Output of a DFT surrogate for materials that may not exist

Calculations on Ag in dilute solid solution in tungsten with ML-r²SCAN yield an enthalpy of dissolution of the solute from its elemental form of 2.68 eV.

Calculations on the (10-11) face of SrAs2O6 (space group P-31m) with ML-r²SCAN yield an IP of 7.20 eV.

Calculations on the (110) face of ZnZrN2 (space group I-42d) with ML-r²SCAN yield an IP of 4.24 eV.

Calculations on non-crystalline SnO2-SiO2 (25 mol% SiO2, balance SnO2) with ML-r2SCAN+rVV10 (remark: a learned potential made the glass) yield a Young's modulus of 102 GPa.

With ML-r²SCAN, we obtain for the a-SiO2/a-HfO2 interface with Mg–Sc oxide interlayer (cation ratio 50:50) (remark: a learned potential made the glass; this method failed a lab check; the HfO2 is largely crystalline) a Vth change of -0.256 V.

Calculations on Zn4MgS5 (space group P3m1) with ML-r2SCAN+rVV10 yield a modulus of elasticity in shear of 30.2 GPa.

With ML-r2SCAN and r2SCAN+rVV10, we obtain for Mo2S3Se (space group P3m1) an optical permittivity ε_opt of 12.2.

Calculations on a Nb(110)/BaO-terminated BaTiO3(001) (cubic perovskite type) stack with ML-r2SCAN+rVV10 with HSE06 band edges yield an electron Schottky barrier of -0.06 eV.